Estimates, from a fitted model

Columns: ML-estimated melting temperature [K]; ML-estimated shear modulus [GPa]; ML-estimated heat conductivity [W m⁻¹ K⁻¹]; ML-estimated volume per atom V₀ [Å³]
Gd₃Y₅O₁₂: 2523 65 5.4 15.2
SnCl₄: 290 4.60 1.3 32
GaLa: 1420 30.7 6.2 28
W₃O₇Cl₄: 776 20.2 3.0 18.9
Se₃S₂O₃F₁₈: 276 5.9 0.76 14.9
Y₀.₉₉Eu₀.₀₁OBr (space group P4/nmm): 1641 27.7 3.6 20
SnAg₂CdTb₂S₇: 1275 25.9 0.61 22
AsCl₅: 248 4.42 1.3 29